Within ML-HSE, Hf2AlV2FeO12 (P-1) is found to have a predicted E_g of 3.6 eV.
An Ir_Ga center in wurtz-stannite AgCd2GaS4 was studied in ML-HSE (remark: further charges may be stable), where its (0/+1) charge transition level above the VBM equals 0.8 eV.